Within ML-r2SCAN with HSE06 band edges, MoSi2/Cd2SeTe(001) (remark: this method failed a lab check) is found to have an n-type barrier height of 0.07 eV.
Within ML-r2SCAN with HSE06 band edges, InP3 on 3C-SiC(001) (remark: this method failed a lab check) is found to have an n-type barrier height of 0.17 eV.